Output of a DFT surrogate for materials that may not exist (not calculations)

We ran an ML model of a learned potential on amorphous GeSiAsS (atomic ratio Ge:Si:As:S = 8:6:11:75) and found that its dens. is 2.25 g/cm3.